Estimated by a model fitted to DFT

## hexagonal GaN, nearest-neighbor pair of an O atom at an interstitial site and As replacing a N atom
ML-estimated HSE06 results
remark: shallow levels aren't counted
0/-2 level, VBM-referenced: 2.55 eV

## alpha-Al2O3, Li_i interstitial next to interstitial N
estimated HSE06 results
remark: shallow levels aren't counted
transition level above valence band (+4/+3): 0.09 eV

## wurtzite BeO, B on Be's site next to Zr on Be's site
ML-HSE06 results
remark: shallow levels aren't counted
ε(-3/-4) referenced to the valence band edge: 9.2 eV

## monoclinic HfO2, Co_i-H_i pair
ML-HSE06 results
remark: shallow levels aren't counted
thermodynamic +3/+2 level above the valence band: 2.45 eV

## anatase TiO2, first-neighbour pair formed by an interstitial F atom and the P_O substitutional defect
estimated HSE06 results
remark: shallow levels aren't counted
(+4/+2) level measured from the valence band maximum: 2.69 eV

## wurtzite AlN, Ba on Al's site next to Ga on Al's site
ML-predicted HSE06 results
remark: shallow levels aren't counted
transition level for 0/-1 relative to the VBM: 1.63 eV

## InGaZnO4 [P2/m], nearest-neighbor pair of a Co interstitial and Ta replacing a Zn atom, an ordered alloy
surrogate HSE06 results
remark: shallow levels aren't counted
+5/+4 level relative to the VBM: 1.29 eV

## wurtzite ZnO, nearest-neighbour configuration of the As-on-O substitution and C substituting for O
estimated HSE06 results
remark: shallow levels aren't counted
+4/+3 thermodynamic level (from VBM): 0 eV

## rutile GeO2 [P42/mnm], Ga on Ge's site next to interstitial vanadium (V, which isn't a vacancy)
ML-predicted HSE06 results
remark: shallow levels aren't counted
transition level above valence band (+2/+1): 2.38 eV

## monoclinic ZrO2, nearest-neighbor pair of a vacant Zr site and a Mg_Zr substitution
ML-estimated HSE06 results
remark: shallow levels aren't counted
energy of the 0/-2 transition above the valence band top: 1.63 eV

## Si-I, interstitial Si next to interstitial Si
ML-predicted HSE06 results
remark: shallow levels aren't counted
+1/0 charge-state transition energy above the VBM: 0.37 eV

## β-Ga2O3, nearest-neighbor pair of an O_i interstitial and substitutional Lu on the Ga sublattice
ML-HSE06 results
remark: shallow levels aren't counted
+1/0 thermodynamic level (from VBM): 1.39 eV

## quartz (SiO2) [P3221], nearest-neighbour configuration of interstitial Si and one As atom in place of a host Si atom
surrogate HSE06 results
remark: shallow levels aren't counted
energy of the +3/+1 transition above the valence band top: 0.97 eV

## 3C-SiC [F-43m], O_C substitutional defect in the first coordination shell of Sb on the Si sublattice
ML-HSE06 results
remark: shallow levels aren't counted
location of ε(+2/+1) above the valence band edge: 0.73 eV

## bixbyite In2O3 [Ia-3], complex of sulfur in place of one oxygen atom and an extra, interstitial oxygen atom
ML-HSE06 results
remark: shallow levels aren't counted
ε(+2/0) above the valence band maximum: 2.06 eV

## zinc-blende SiGe [F-43m], 1NN complex of B at a site normally held by Si with an extra Mn atom between lattice sites, an ordered alloy
estimated HSE06 results
remark: shallow levels aren't counted
E(+1/0) − E_VBM: 0.57 eV

## rhombohedral LaAlO3 [R-3c], complex of substitutional Ti on the Al site and a single In atom replacing La at nearest-neighbour separation
surrogate HSE06 results
remark: shallow levels aren't counted
+1/0 level relative to the VBM: 4.03 eV

## rutile SnO2, Mo on Sn's site next to Sb on Sn's site
estimated HSE06 results
remark: shallow levels aren't counted
energy of the +3/+2 transition above the valence band top: 1.67 eV

## rock-salt MgO, rhenium atom occupying a magnesium site next to yttrium in place of one magnesium atom
ML-HSE06 results
remark: shallow levels aren't counted
energy of the -1/-2 transition above the valence band top: 6.41 eV

## fluorite CaF2, vacancy on the fluorine site beside a Zn_Ca substitution
ML-predicted HSE06 results
remark: shallow levels aren't counted
E(-2/-3) − E_VBM: 9.44 eV

## zinc-blende GaP, first-neighbour pair formed by Zr at a site normally held by Ga and the Cu_i defect
ML-estimated HSE06 results
remark: shallow levels aren't counted
+1/0 ionization level above the VBM: 1.4 eV

## zinc-blende ZnTe, C_i-O_i complex
ML-HSE06 results
remark: shallow levels aren't counted
ε(+2/0) above the valence band maximum: 0.35 eV

## β-Si3N4, first-neighbour pair formed by Sn substituting for Si and the S-on-N substitution
estimated HSE06 results
remark: shallow levels aren't counted
location of ε(+1/-1) above the valence band edge: 3.15 eV

## HfSiO4 [I41/amd], complex of C at an O site and Cd substituting for Si
estimated HSE06 results
remark: shallow levels aren't counted
thermodynamic +4/+3 level above the valence band: 1.85 eV